Estimates, from a fitted model

# ML-estimated melting temperature T_m [K]; ML-estimated shear modulus G [GPa]; ML-estimated bulk modulus [GPa]
KI3 (potassium triiodide) [Pnma, #62]: 510, 3.97, 7.4
K3BiCl6 [Fm-3m]: 790, 7.5, 15.1
Ba2Ag: 840, 7.2, 14.7
PtCu8 [I4/mmm]: 1300, 54, 159
SnMo2O6: 1700, 85, 198
RbTiI3Br: 790, 6.2, 11.4
MnB4O7 (manganese(II) tetraborate): 1300, 113, 207
CsCdI3 (caesium cadmium triiodide): 710, 6.6, 13.7